Learned estimates of DFT results for known or invented materials (not calculations).

Mg₄Zn₆Te₅O₅ [No. 160]
functional: ML-r2SCAN+rVV10
elastic tensor component C11: 128 GPa

Ti₂NbSe₆ [No. 12]
functional: ML-r2SCAN+rVV10
elastic tensor component C11: 57 GPa

Mn3SO6 [R-3]
functional: ML-r2SCAN+U
elastic tensor component C11: 204 GPa

Y₄PTe₂Se [No. 10]
functional: ML-r2SCAN+rVV10
elastic tensor component C11: 135 GPa

Sc3Tl25Re4Ge2 [Cmcm]
functional: ML-DFT-r2SCAN
elastic tensor component C11: 69 GPa

Re₁₀H₁₃NOS [No. 2]
functional: ML-r2SCAN+rVV10
elastic tensor component C11: 192 GPa

LuSc₄Ir [No. 65]
functional: ML-DFT-r2SCAN
elastic tensor component C11: 115 GPa

La2DyTm9O18 [Ia-3]
functional: ML-DFT-r2SCAN
elastic tensor component C11: 239 GPa

C₄F₁₀Cl₂FeN₂ [No. 15]
functional: ML-r2SCAN+rVV10
elastic tensor component C11: 22 GPa

TbPt₂Be₂ [No. 139]
functional: ML-DFT-r2SCAN
elastic tensor component C11: 187 GPa

CdBi2O4 [Cmcm]
functional: ML-DFT-r2SCAN
elastic tensor component C11: 144 GPa

CaNi₃Sb₂ [No. 12]
functional: ML-DFT-r2SCAN
elastic tensor component C11: 145 GPa